crystal, symmetry, system, theory, remark, (+1/0) charge transition level above the VBM [eV]
Bi3SbTe6, R-3m, Br on Te's site, ML-HSE06, further charges may be stable, 0.68
rhombohedral La₃GaO₆, R3̄, point defect Ga_La, ML-r2SCAN with HSE06 band edges, further charges may be stable, 1.13
arsenopyrite (FeAsS), -, point defect Cr_S, ML-r2SCAN with HSE06 band edges, further charges may be stable, 0.55
tetragonal ZnSiAs₂, I4̄2d, point defect Al_Zn, ML-HSE06, further charges may be stable, 1.75
cubic Sr(NO₃)₂, Pa3̄, point defect Y_Sr, ML-r2SCAN with HSE06 band edges, further charges may be stable, 4.33
orthorhombic SrLaIn₃O₇, Cmm2, point defect V_O, ML-HSE06, further charges may be stable, 2.65
cubic Ag₃VTe₄, P4̄3m, point defect v_Te, ML-DD-RSH-CAM, further charges may be stable, 0.38
tetragonal LiAlTiO₄, P4₁22, point defect F_Al, ML-HSE06, further charges may be stable, 1.80
ZnGaAsS, R3m, P on Ga's site, ML-HSE06, further charges may be stable, 1.10
rhombohedral KNdS₂, R3̄m, point defect F_S, ML-HSE06, further charges may be stable; 4f levels left out, 3.10
natrotantite (Na₂Ta₄O₁₁), -, point defect Mg_Na, ML-HSE06, further charges may be stable, 4.83
LaCuS2, P21/c, Cl on S's site, ML-HSE06, further charges may be stable, 2.17
hexagonal CsNiBr₃, P6₃/mmc, point defect Csᵢ, ML-r2SCAN+rVV10 with HSE06 band edges, further charges may be stable, 2.66
rhombohedral Sc₃AlO₆, R3̄, point defect Ce_Sc, ML-r2SCAN with HSE06 band edges, further charges may be stable, 3.68
beta-PbAlO(BO₃), -, point defect V_O, ML-HSE06, further charges may be stable, 2.56
orthorhombic Li₃FeN₂, Pmna, point defect V_N, ML-r2SCAN with HSE06 band edges, further charges may be stable, 2.12
SrCuSeF, P4/nmm, interstitial H, ML-r2SCAN with HSE06 band edges, further charges may be stable, 0.93
orthorhombic Ti₃Ge₇O₂₀, Cmmm, point defect Nb_Ti, ML-r2SCAN with HSE06 band edges, further charges may be stable, 2.97
orthorhombic SrLaAgSe₂S, Cmcm, point defect Fe_La, ML-r2SCAN+rVV10 with HSE06 band edges, further charges may be stable, 0.37
tetragonal CuMg₂AlSe₄, I4̄, point defect Mg_Cu, ML-HSE06, further charges may be stable, 2.69
BaS, Fm-3m, interstitial H, ML-HSE06, further charges may be stable, 2.24
monoclinic CrO₃, Pm, point defect Oᵢ, ML-r2SCAN with HSE06 band edges, further charges may be stable, 1.72
orthorhombic HoSbO₄, Pnc2, point defect Sbᵢ, ML-r2SCAN with HSE06 band edges, further charges may be stable; 4f levels left out, 3.89
cubic MgSc₂Te₄, Fd3̄m, point defect Scᵢ, ML-r2SCAN with HSE06 band edges, further charges may be stable, 1.18
triclinic Nb₃Se₈Cl₄, P1̄, point defect V_Cl, ML-DD-RSH-CAM, further charges may be stable, 0.94
rhombohedral HgGa₄Sb₄Te, R3m, point defect Nd_Hg, ML-HSE06, further charges may be stable; 4f levels left out, 0.55
cubic Ga₇InAs₈, F4̄3m, point defect Sn_In, ML-HSE06, further charges may be stable, 1.07
cubic Zn₄OSe₃, P4̄3m, point defect Al_Zn, ML-r2SCAN+rVV10 with HSE06 band edges, further charges may be stable, 1.53
orthorhombic LiMg₆InO₈, Pmmm, point defect Mgᵢ, ML-r2SCAN with HSE06 band edges, further charges may be stable, 4.65
CaY2S4, Pnma, La on Ca's site, ML-r2SCAN with HSE06 band edges, further charges may be stable, 2.51
cubic CaO, Fm3̄m, point defect Eu_Ca, ML-HSE06, further charges may be stable, 3.14
rhombohedral CaMgTi₂O₆, R3, point defect Ga_O, ML-r2SCAN with HSE06 band edges, further charges may be stable, 3.86